Machine-learning estimates, not calculations

According to ML-HSE06, zinc replacing silicon adjacent to a vacancy on the silicon sublattice in quartz (silica) (P3_221, #154) (remark: shallow levels aren't counted) has a transition level ε(0/-1) measured from the VBM of 2.27 eV.
According to ML-HSE06, gallium replacing carbon adjacent to germanium replacing silicon in 4H-silicon carbide (P6_3mc, #186) (remark: shallow levels aren't counted) has a transition level ε(+1/0) measured from the VBM of 0.63 eV.
At the ML-predicted HSE06 level, an interstitial carbon atom adjacent to an interstitial nickel atom in monoclinic zirconium dioxide shows an Eb (C_i^{0} + Ni_i^{0} -> (C_i-Ni_i)^{0}, > 0 is attractive) of 0.97 eV.
At the ML-HSE06 level, tellurium replacing oxygen adjacent to an interstitial sodium atom in monoclinic hafnia (remark: shallow levels aren't counted) shows a transition level ε(+5/+3) measured down from the CBM of 4.58 eV.
At the ML-HSE06 level, aluminum replacing molybdenum adjacent to strontium replacing molybdenum in 2H-molybdenum disulphide (P6_3/mmc, #194) (remark: shallow levels aren't counted) shows a transition level ε(-1/-2) measured from the VBM of 0.64 eV.
At the ML-estimated HSE06 level, carbon replacing aluminum adjacent to gallium replacing aluminum in wurtzite aluminum nitride (P6_3mc, #186) shows an Eb (neutral defects, > 0 is attractive) of 0.14 eV.
At the ML-predicted HSE06 level, strontium replacing gallium adjacent to a vacancy on the zinc sublattice in monoclinic IGZO (P2/m, #10) (ordered alloy) shows an Eb (EF = Ev + Eg/2, > 0 is attractive) of 0.6 eV.
According to ML-predicted HSE06, Ge on Al's site next to interstitial Ni in alpha-Al2O3 (R-3c) has an Eb (Ge_Al^{+1} + Ni_i^{0} -> (Ge_Al-Ni_i)^{+1}, > 0 is attractive) of 0.57 eV.
According to estimated HSE06, beryllium replacing titanium adjacent to phosphorus replacing oxygen in anatase (titanium dioxide) has an Eb (Be_Ti^{-2} + P_O^{+7} -> (Be_Ti-P_O)^{+5}, > 0 is attractive) of 3.52 eV.
At the estimated HSE06 level, interstitial platinum diffusion in rhombohedral lithium tantalate (net charge 0) shows a migration barrier of 1.01 eV.
According to ML-predicted r2SCAN, interstitial nitrogen diffusion in zinc-blende aluminum arsenide (triply negative) has a migration barrier of 1.7 eV.
According to surrogate r2SCAN, interstitial rhenium diffusion in rhombohedral LAO (triply positive) has a migration barrier of 2.05 eV.